Machine-learning estimates, not calculations

Task: estimate the surrogate r2SCAN+rVV10 result for CuInTe2(103) [I-42d]/OsAs2(010) [Pnnm].
Answer: work per unit area to separate the interface into two free surfaces 1.03 J m-2

Task: estimate the surrogate r2SCAN+rVV10 result for AuZn(110) [Pm-3m]/InTe(111) [Fm-3m].
Answer: work per unit area to separate the interface into two free surfaces 1.17 J m-2

Task: estimate the surrogate r2SCAN+rVV10 result for Bi4Se3(0001) [R-3m]/TaSi2(0001) [P6_422].
Answer: work per unit area to separate the interface into two free surfaces 0.95 J m-2

Task: estimate the surrogate r2SCAN+rVV10 result for PtIn2(110) [Fm-3m]/SrO(100) [Fm-3m] (remark: this method failed a lab check: work of separation).
Answer: work per unit area to separate the interface into two free surfaces 0.68 J m-2

Task: estimate the surrogate r2SCAN+rVV10 result for BaNiO3(11-20) [P6_3/mmc]/SiO2(001) [I-42d].
Answer: work per unit area to separate the interface into two free surfaces 2.52 J m-2

Q: What does surrogate r2SCAN+rVV10 give for CuAl2(211) [I4/mcm]/SmRh(100) [Pm-3m]?
A: The work per unit area to separate the interface into two free surfaces is 4 J m-2.

Q: What does surrogate r2SCAN+rVV10 give for I4/mmm TiGa3(101) on Pnma Ca2SiO4(100) (remark: this method failed a lab check: work of separation)?
A: The work per unit area to separate the interface into two free surfaces is 0.83 J m-2.

Task: estimate the surrogate r2SCAN+rVV10 result for P63/mmc Sm(0001) on Pnma Nb2C(100).
Answer: work per unit area to separate the interface into two free surfaces 3.3 J m-2